At the ML-r2SCAN meta-GGA level, a Ta2Se/3C-SiC(100) Schottky contact shows an interface energy of 1.38 J/m^2. According to ML-r2SCAN meta-GGA, Pt3Si on InAlP2(001) has an interface energy of 0.26 J/m^2. At the ML-r2SCAN meta-GGA level, a Zr2Rh/SiGe(100) Schottky contact shows an interface energy of -0.51 J/m^2. At the ML-r2SCAN meta-GGA level, a TiNi3/AlGaAs2(001) Schottky contact shows an interface energy of 1.18 J/m^2. According to ML-r2SCAN meta-GGA, a ZrC/ZnO(0001) Schottky contact has an interface energy of -3.65 J/m^2. According to ML-r2SCAN meta-GGA, an YH2/ZnS(110) Schottky contact has an interface energy of -1.04 J/m^2. At the ML-r2SCAN meta-GGA level, a Fe3Si/Si(100) Schottky contact, with As segregation shows an interface energy of 1.99 J/m^2. According to ML-r2SCAN meta-GGA, a Lu/GaSb(110) Schottky contact has an interface energy of -2.16 J/m^2. At the ML-r2SCAN meta-GGA level, an Ir2Si/InGaP2(001) Schottky contact shows an interface energy of 0.73 J/m^2. According to ML-r2SCAN meta-GGA, a PtGe2/SiGe(100) Schottky contact has an interface energy of 0.70 J/m^2. At the ML-r2SCAN meta-GGA level, OsB2 on Si(110) shows an interface energy of 1.11 J/m^2. At the ML-r2SCAN meta-GGA level, a PdSb/6H-SiC(0001) Schottky contact shows an interface energy of 1.41 J/m^2. At the ML-r2SCAN meta-GGA level, a MgLa/AlGaN2(0001) Schottky contact shows an interface energy of -0.02 J/m^2. At the ML-r2SCAN meta-GGA level, a Mg3La/InAlAs2(001) Schottky contact shows an interface energy of -0.99 J/m^2. According to ML-r2SCAN meta-GGA, PdGa on ZnO(0001) has an interface energy of 1.28 J/m^2. According to ML-r2SCAN meta-GGA, a VIr/AlAs(110) Schottky contact has an interface energy of 1.15 J/m^2.